Compound; Symmetry; Case; Theory; Result
Pd8Hf2P; Immm, orthorhombic; -; ML-DFT (r2SCAN); estimated band gap 0.0 eV
MoNi20Ge2B6; P63/mmc; (10-13) surface; ML-RPBE; adsorption energy of H by RPBE -0.6 eV
nickel(II) niobate; P4_2/mnm, tetragonal; -; ML-r2SCAN+U; bulk modulus 200 GPa
Ga3InAg4K8As8; Pccm, orthorhombic; -; ML-r2SCAN+rVV10; bulk modulus 31 GPa